Neural-network predictions for materials that may not exist (not calculations)

With ML-r²SCAN+rVV10, we obtain for Cs3Ca2PaS6 in C2/m an estimated smallest direct gap including spin–orbit coupling (SOC) of 2.26 eV.
With ML-r2SCAN, we obtain for Mg2Rh2O5 in No. 55 a strongest infrared line wavenumber of 523 1/cm.
With ML-r2SCAN, we obtain for In2MgCu2 in No. 127 a product of resistivity and mean free path of 12.4 ×10⁻¹⁶ Ω m².
Calculations on Cs3HTe2 in No. 14 with ML-r²SCAN+rVV10 yield a density ρ of 4.15 g/cm³.